Estimated by a model fitted to DFT

## film of NiB(111) on Th3Sb4(110)
surrogate r2SCAN+rVV10 results
remark: this method failed a lab check: work of separation
work of separation W_sep: 1.88 J/m²